Surrogate-model predictions for real and hypothetical materials.

ML-r2SCAN+rVV10 run on β-ZrMo₂O₈(20-1)/rock-salt MgO(100) finished: interface dipole barrier = 1.7 eV
ML-r2SCAN+rVV10 run on tetragonal AlInP₂(001) [zincblende (100)]/tetragonal AgIn₅Se₈(001) finished: interface dipole barrier = 0.3 eV
ML-r2SCAN+rVV10 run on B20 PdGa(110)/cubic TiPtSn(110) finished: interface dipole barrier = 0.2 eV
ML-r2SCAN+rVV10 run on cubic RbCaF₃(110)/cubic HfO₂(111) finished: interface dipole barrier = -1.1 eV
ML-r2SCAN+rVV10 run on hexagonal MgTe(10-10)/monoclinic BiVO₄(010) finished: interface dipole barrier = 0.2 eV
ML-r2SCAN+rVV10 run on Pnma MgB4(100) on P63/m Si3N4(0001) finished: interface dipole barrier = -1.2 eV
ML-r2SCAN+rVV10 run on cubic SiC₂N₄(110)/rhombohedral MgTiO₃(0001) finished: interface dipole barrier = 0.3 eV
ML-r2SCAN+rVV10 run on spinel Mg₂GeO₄(110)/monoclinic Cu₂SnS₃(010) finished: interface dipole barrier = -0.1 eV
ML-r2SCAN+rVV10 run on orthorhombic K₂S₃(110)/monoclinic TaON(100) finished: interface dipole barrier = -1.7 eV
ML-r2SCAN+rVV10 run on trigonal BaMg₂Sb₂(0001)/rhombohedral YOF(0001) finished: interface dipole barrier = 1.1 eV
ML-r2SCAN+rVV10 run on tetragonal Ba₂ZrO₄(001)/trigonal CuScS₂(11-20) finished: interface dipole barrier = -3.0 eV
ML-r2SCAN+rVV10 run on Pnma CaZrO3(100) on P-4m2 CdZnTe2(100) [zincblende (110)] finished: interface dipole barrier = -0.8 eV